Estimates for ideal, clean interfaces

Within ML-predicted r2SCAN+rVV10, an orthorhombic Nb₃B₄ (001)/pyrite-type PdSb₂ (110) junction is found to have a work of separation of 3.3 J/m2.
Within ML-predicted r2SCAN+rVV10, Pnma SrRuO3(010) on P6/mmm ZrB2(11-20) is found to have a work of separation of 3.5 J/m2.
a ZrSi2-type HfGe₂ (001)/rhombohedral Bi₂Te₃ (0001) junction was studied in ML-predicted r2SCAN+rVV10 (remark: this method failed a lab check: work of separation), where its work of separation equals 0.6 J/m2.
Within ML-predicted r2SCAN+rVV10, a fcc Co (111)/rhombohedral MgPSe₃ (0001) junction (remark: this method failed a lab check: work of separation) is found to have a work of separation of 1.4 J/m2.
Within ML-predicted r2SCAN+rVV10, a tetragonal V₈N (100)/fcc Pd (110) junction is found to have a work of separation of 5 J/m2.
Pm-3m MgAg(110) on P-4m2 Si3Ge(112) [diamond structure (110)] was studied in ML-predicted r2SCAN+rVV10 (remark: this method failed a lab check: work of separation), where its work of separation equals 2.1 J/m2.
Within ML-predicted r2SCAN+rVV10, P2/c YTaO4(010) on Cmcm La3TaO7(110) is found to have a work of separation of 1.3 J/m2.
a tetragonal TaTe₄ (100)/cubic FeRh (100) junction was studied in ML-predicted r2SCAN+rVV10, where its work of separation equals 2.1 J/m2.
C2/m TiO(20-1) on R-3m GaGeTe(0001) was studied in ML-predicted r2SCAN+rVV10 (remark: this method failed a lab check: work of separation), where its work of separation equals 0.8 J/m2.
a fcc Cu (110)/hexagonal Ru (101̄1) junction was studied in ML-predicted r2SCAN+rVV10, where its work of separation equals 3.8 J/m2.
an orthorhombic Y₄C₅ (010)/cubic LaPd₃ (110) junction was studied in ML-predicted r2SCAN+rVV10, where its work of separation equals 2.8 J/m2.
Within ML-predicted r2SCAN+rVV10, a tetragonal SnF₄ (001)/cubic SnTe (100) junction is found to have a work of separation of 0.3 J/m2.
a β-Ta₂N (101̄0)/tetragonal MoO₂ (100) junction was studied in ML-predicted r2SCAN+rVV10, where its work of separation equals 3.4 J/m2.
Pm-3m LaCd(110) on Fm-3m DyH2(111) was studied in ML-predicted r2SCAN+rVV10, where its work of separation equals 1.4 J/m2.
P-6m2 TaN(11-20) on R-3 CaMgC2O6(21-34) was studied in ML-predicted r2SCAN+rVV10 (remark: this method failed a lab check: work of separation), where its work of separation equals 1.2 J/m2.
Within ML-predicted r2SCAN+rVV10, a trigonal NiTe₂ (0001)/rhombohedral SmSI (0001) junction (remark: this method failed a lab check: work of separation) is found to have a work of separation of 0.2 J/m2.
a rutile IrO₂ (110)/hexagonal Zr (101̄1) junction was studied in ML-predicted r2SCAN+rVV10, where its work of separation equals 6.9 J/m2.
Sc-ended ScB₂ (112̄1) with a CuPd (110) overlayer was studied in ML-predicted r2SCAN+rVV10 (remark: this method has passed no lab check, and failed one on pairs that react), where its work of separation equals 2.9 J/m2.
Within ML-predicted r2SCAN+rVV10, a tetragonal ZnSiAs₂ (110)/trigonal ZrSe₂ (0001) junction is found to have a work of separation of 0.2 J/m2.
a rhombohedral As (0001)/rhombohedral RbYS₂ (101̄4) junction was studied in ML-predicted r2SCAN+rVV10 (remark: this method failed a lab check: work of separation), where its work of separation equals 0.3 J/m2.
Within ML-predicted r2SCAN+rVV10, I-42d CuGaSe2(110) on Cmc21 Sr2Nb2O7(010) is found to have a work of separation of 0.7 J/m2.
ZrO2-ended BaZrO₃ (001) with a Mg (0001) overlayer was studied in ML-predicted r2SCAN+rVV10 (remark: this method failed a lab check: a work of adhesion's change between two substrates), where its work of separation equals 0.7 J/m2.
Within ML-predicted r2SCAN+rVV10, Pm-3n Nb3Ge(111) on Fm-3m NiSi2(111) is found to have a work of separation of 3.6 J/m2.
P4/nmm ThOTe(001) on P-4m2 AlInP2(100) [zincblende (110)] was studied in ML-predicted r2SCAN+rVV10, where its work of separation equals 0.3 J/m2.
Within ML-predicted r2SCAN+rVV10, an orthorhombic Pd₃B (001)/rhombohedral NdAlO₃ (101̄4) junction (remark: this method failed a lab check: work of separation) is found to have a work of separation of 1.6 J/m2.
Within ML-predicted r2SCAN+rVV10, an orthorhombic SrNbO₃ (100)/tetragonal CuAlSe₂ (110) junction (remark: this method failed a lab check: work of separation) is found to have a work of separation of 1.3 J/m2.
Within ML-predicted r2SCAN+rVV10, a tetragonal Cu₂WS₄ (001)/trigonal SrMg₂As₂ (0001) junction is found to have a work of separation of 0.4 J/m2.
Within ML-predicted r2SCAN+rVV10, a monoclinic Ta₂Se₃ (101̄)/rhombohedral GaF₃ (011̄2) junction (remark: this method failed a lab check: work of separation) is found to have a work of separation of 0.5 J/m2.
a rhombohedral MoB₂ (101̄4)/tetragonal BaTe₃ (100) junction was studied in ML-predicted r2SCAN+rVV10 (remark: this method failed a lab check: work of separation), where its work of separation equals 1.7 J/m2.
Fd-3m TiW(111) [bcc (111)] on R-3m RbLaO2(10-14) was studied in ML-predicted r2SCAN+rVV10 (remark: this method failed a lab check: work of separation), where its work of separation equals 1.5 J/m2.
Within ML-predicted r2SCAN+rVV10, Cmmm BiTi8O7(010) on Fm-3m GeTe(100) (remark: this method failed a lab check: work of separation) is found to have a work of separation of 0.9 J/m2.
Pm-3n V3Sb(100) on Cmcm FeAl6(111) was studied in ML-predicted r2SCAN+rVV10, where its work of separation equals 3.3 J/m2.